compound, space group, method, remark, result
RbY₂AgSe₄, Cmcm, ML-r2SCAN+rVV10, -, DOS effective mass m_d* of the conduction band 1.2 m_0
a-In₀.₄₂Zn₀.₂₆Ga₀.₁₈Sn₀.₁₄Ox, -, ML-r2SCAN+rVV10, a learned potential made the glass, avg. CN of cations 5.1
Pt2Sn3S, P-3m1, ML-r2SCAN+D4, -, cell volume per atom 22 Å³/atom
Sc5ZrAl2, Pbam, ML-r2SCAN, -, volume-specific absorption cross-section σ_abs/V of a small sphere in H₂O (400–700 nm) 20 μm²/μm³